Machine-learning estimates for known or invented materials (not simulated directly):

With ML-r2SCAN+U, we obtain for Mg1 Ni2 P2 S8 (space group R-3, #148) an estimated energy gap of 1.50 eV.
Calculations on CaCu2GeSe4 (space group I222) with ML-r2SCAN+rVV10 yield an estimated energy gap of 0.23 eV.
With ML-r²SCAN, we obtain for Bi1 Nb1 O3 (space group R-3, #148) an estimated energy gap of 0.00 eV.
With ML-r²SCAN, we obtain for Ba3HfO5 (space group Pmc21) an estimated energy gap of 3.22 eV.
Calculations on In1 Pt4 Ti1 (space group Cmcm, #63) with ML-r²SCAN yield an estimated energy gap of 0.00 eV.
With ML-GGA-PBEsol, we obtain for Lu6 Nb1 O12 (space group R-3, #148) an estimated energy gap of 0.00 eV.
Calculations on Mg1 Na4 O1 (space group P4/nmm, #129) with ML-r²SCAN yield an estimated energy gap of 0.00 eV.
With ML-r2SCAN+U, we obtain for Sn10O11F9 (space group Pm) an estimated energy gap of 1.54 eV.
With ML-r²SCAN, we obtain for C7 Cu1 Pt11 (space group P-3m1, #164) an estimated energy gap of 0.00 eV.
Calculations on NaGaH3BP2O10 (space group C2/c) with ML-r²SCAN yield an estimated energy gap of 5.99 eV.
With ML-r²SCAN, we obtain for Cr13 O37 Sb12 (space group P-31m, #162) an estimated energy gap of 0.86 eV.
With ML-r²SCAN, we obtain for Al1 O6 Pd1 Sr2 (space group Pmma, #51) an estimated energy gap of 0.00 eV.
With ML-r²SCAN, we obtain for Y8V2As2PS2N (space group P2/m) an estimated energy gap of 0.00 eV.
With ML-r2SCAN+rVV10, we obtain for Ba2 Mn1 S5 Tl1 (space group Cmc2_1, #36) an estimated energy gap of 0.04 eV.
With ML-r²SCAN, we obtain for Ni1 Rh1 W4 (space group I422, #97) an estimated energy gap of 0.00 eV.
With ML-r²SCAN, we obtain for Fe3 Hg2 Th1 (space group P6/mmm, #191) an estimated energy gap of 0.00 eV.